# Estimates from a network trained on simulations for materials that may not exist (not calculations)

Within ML-r2SCAN, HfMgTi (space group P4/nmm) is found to have a predicted band gap of 0.00 eV.
Within ML-r2SCAN, $\mathrm{V_{Li}}$[0] in HfLiNi$_4$ (space group F$\bar{4}$3m) (Li-rich growth conditions) is found to have a formation energy E$_f$ of 1.48 eV.
Ga$_2$O$_3$(10$\bar{1}$1) (R$\bar{3}$c) deposited on SnO$_2$(110) (P4$_2$/mnm), lattice match 2 was studied in ML-r2SCAN+rVV10 with HSE06 band edges, where its valence-band edge of the film above that of the substrate equals -0.24 eV.
A neutral Li vacancy in LiIn3Sb2Te2 (space group P-4m2) (Li-rich) was studied in ML-r2SCAN+rVV10, where its formation energy E$_f$ equals 1.94 eV.